Approximate values from a learned model for materials that may not exist

Formula	Space group	Method	Resistivity at 300 K [μΩ cm]
cubic MgOY3	Pm-3m, no. 221	ML-r2SCAN	29.9
tetragonal GaGe2Sm2	P4/mbm, no. 127	ML-r2SCAN	52
LaGa2Nb	Cmcm	ML-r2SCAN	80
rhombohedral CuNiVZn	R-3m, no. 166	ML-r2SCAN	44.3
Ti2TaB4	Imm2	ML-PBEsol with spin–orbit coupling	10.6
tetragonal CoRhSn4	P4/mmm, no. 123	ML-r2SCAN	15.0
LaIr2As2	I4/mmm	ML-PBEsol	70
Zr4Ti2Al12Ga3	R3m	ML-PBEsol	33.4
rhombohedral O6RbSrTa2	R-3, no. 148	ML-r2SCAN	20.0
orthorhombic ScSi2	Fddd, no. 70	ML-r2SCAN	15.3
tetragonal CuMnSb4Zr10	P4/mmm, no. 123	ML-r2SCAN	77
hexagonal B6LaZr2	P6/mmm, no. 191	ML-PBEsol	11.3
monoclinic AlN4Ti6	C2, no. 5	ML-PBEsol	60
hexagonal Br2In2NZr6	P63/mmc, no. 194	ML-r2SCAN	94
SrPdPtP	Imm2	ML-r2SCAN	44.9
monoclinic Fe5Ga3Ge2	C2/m, no. 12	ML-r2SCAN	61
rhombohedral C2HfTa	R-3m, no. 166	ML-PBEsol	13.7
orthorhombic AgBCsPt9Sb2	Amm2, no. 38	ML-r2SCAN	31.9
Sc4GaS3	I4/mmm	ML-r2SCAN	23.2
SrAgSn	P63/mmc	ML-PBEsol with spin–orbit coupling	31.3
orthorhombic Ca13Ni2Pd2Sr13	Amm2, no. 38	ML-r2SCAN	42.7
Y2CuAu	P21/m	ML-r2SCAN	43.0
ScMoMn	Imma	ML-r2SCAN	41.1
Ba3Ir	P321	ML-r2SCAN	64